Properties predicted by machine learning for possibly hypothetical materials (not first-principles results)

ML-r²SCAN+rVV10 gives CsYMgSe₃ (Cmcm, No. 63) a mean lattice thermal conductivity with one isotope of each element at 300 K by the Boltzmann equation in r2SCAN of 1.67 W/(m K).
ML-r2SCAN gives CuInBaS (I2₁2₁2₁, No. 24) a mean lattice thermal conductivity with one isotope of each element at 300 K by the Boltzmann equation in r2SCAN of 1.25 W/(m K).
ML-r2SCAN gives RbLaO₂ (P6₃/mmc, No. 194) (evaluated at temperature T = 300 K) an isotopically pure lattice thermal conductivity of 4.7 W/(m K).
ML-r2SCAN gives Mg5Ta4O15 (P-3m1) (at 300 K) an isotopically pure lattice thermal conductivity of 5.8 W/(m K).
ML-r²SCAN+rVV10 gives InBr₂F (Immm, No. 71) (temperature: 300) a mean lattice thermal conductivity with one isotope of each element at 300 K by the Boltzmann equation in r2SCAN of 3.5 W/(m K).
ML-r²SCAN+rVV10 predicts that FrYZnSe3 (Cmcm) (temperature: 300) has a mean lattice thermal conductivity with one isotope of each element at 300 K by the Boltzmann equation in r2SCAN of 1.49 W/(m K).
ML-r²SCAN+rVV10 gives Si₂S₃ (C2, No. 5) (temperature: 300) a mean lattice thermal conductivity with one isotope of each element at 300 K by the Boltzmann equation in r2SCAN of 5.9 W/(m K).
ML-r²SCAN+rVV10 gives ZrTl₄Se₂S₂ (P-1, No. 2) (evaluated at temperature T = 300 K) an isotopically pure lattice thermal conductivity of 0.46 W/(m K).
ML-r²SCAN+rVV10 predicts that RbSi₂P₃ (C2/c, No. 15) has a mean lattice thermal conductivity with one isotope of each element at 300 K by the Boltzmann equation in r2SCAN of 3.2 W/(m K).
ML-r2SCAN predicts that CaTh3ZnSe7O22 (P21/m) has a mean lattice thermal conductivity with one isotope of each element at 300 K by the Boltzmann equation in r2SCAN of 1.12 W/(m K).
ML-r²SCAN+rVV10 gives CsRbNaAs (P-3m1, No. 164) (evaluated at temperature T = 300 K) an isotopically pure lattice thermal conductivity of 0.72 W/(m K).
ML-r²SCAN+rVV10 gives Cs2NaInBi2 (Ibam) a mean lattice thermal conductivity with one isotope of each element at 300 K by the Boltzmann equation in r2SCAN of 0.95 W/(m K).
ML-r2SCAN predicts that Ca2AuP (Fm-3m) (at 300 K) has an isotopically pure lattice thermal conductivity of 1.54 W/(m K).
ML-r²SCAN+rVV10 predicts that Na₂PtS₃ (P-4c2, No. 116) (evaluated at temperature T = 300 K) has an isotopically pure lattice thermal conductivity of 2.15 W/(m K).
ML-r2SCAN gives AgCu3Al4Se8 (P1) a mean lattice thermal conductivity with one isotope of each element at 300 K by the Boltzmann equation in r2SCAN of 2.14 W/(m K).
ML-r2SCAN predicts that Sr₂LuInO₆ (P2₁/c, No. 14) has a mean lattice thermal conductivity with one isotope of each element at 300 K by the Boltzmann equation in r2SCAN of 3.4 W/(m K).
ML-r²SCAN+rVV10 gives MgCd₂ZnS₄ (I-4, No. 82) (evaluated at temperature T = 300 K) an isotopically pure lattice thermal conductivity of 7.9 W/(m K).
ML-r2SCAN gives BaSrBeO3 (P21/c) (at 300 K) an isotopically pure lattice thermal conductivity of 2.08 W/(m K).
ML-r2SCAN predicts that Be₂Zn₃Si₅As₁₀ (Ibam, No. 72) (evaluated at temperature T = 300 K) has an isotopically pure lattice thermal conductivity of 20.5 W/(m K).
ML-r2SCAN gives YSc₇Bi₈S₁₆O₈ (C2/m, No. 12) (evaluated at temperature T = 300 K) an isotopically pure lattice thermal conductivity of 1.78 W/(m K).
ML-r²SCAN+U gives K₄GdNp₃O₁₂ (C2/m, No. 12) (evaluated at temperature T = 300 K) an isotopically pure lattice thermal conductivity of 2.64 W/(m K).
ML-r2SCAN gives CaCuOF (P4/nmm, No. 129) a mean lattice thermal conductivity with one isotope of each element at 300 K by the Boltzmann equation in r2SCAN of 3.01 W/(m K).
ML-r²SCAN+rVV10 gives CdGa2Te4 (I-4) a mean lattice thermal conductivity with one isotope of each element at 300 K by the Boltzmann equation in r2SCAN of 3.6 W/(m K).
ML-r²SCAN+rVV10 predicts that ZnAlAsS (Pmn2₁, No. 31) has a mean lattice thermal conductivity with one isotope of each element at 300 K by the Boltzmann equation in r2SCAN of 16.7 W/(m K).
ML-r²SCAN+rVV10 gives Cs₂BaCl₄ (I-42d, No. 122) a mean lattice thermal conductivity with one isotope of each element at 300 K by the Boltzmann equation in r2SCAN of 0.66 W/(m K).
ML-r2SCAN gives ABW-type CsAlSiO₄ (evaluated at temperature T = 300 K) an isotopically pure lattice thermal conductivity of 1.67 W/(m K).
ML-r²SCAN+rVV10 predicts that Mg₂YPN₄ (I-4, No. 82) (temperature: 300) has a mean lattice thermal conductivity with one isotope of each element at 300 K by the Boltzmann equation in r2SCAN of 13.8 W/(m K).
ML-r2SCAN predicts that NaU₂Ag₃O₈ (P2₁/m, No. 11) (evaluated at temperature T = 300 K) has an isotopically pure lattice thermal conductivity of 1.35 W/(m K).
ML-r²SCAN+rVV10 gives CsTmCdTe₃ (Cmcm, No. 63) (evaluated at temperature T = 300 K) an isotopically pure lattice thermal conductivity of 1.05 W/(m K).
ML-r2SCAN predicts that CuPbWO6 (C2/c) (at 300 K) has an isotopically pure lattice thermal conductivity of 3.8 W/(m K).
ML-r2SCAN gives Ca₃Zn₃CdGeS₈ (I-42m, No. 121) (temperature: 300) a mean lattice thermal conductivity with one isotope of each element at 300 K by the Boltzmann equation in r2SCAN of 1.15 W/(m K).
ML-r2SCAN predicts that Ta3S7F (Cmm2) (temperature: 300) has a mean lattice thermal conductivity with one isotope of each element at 300 K by the Boltzmann equation in r2SCAN of 9.3 W/(m K).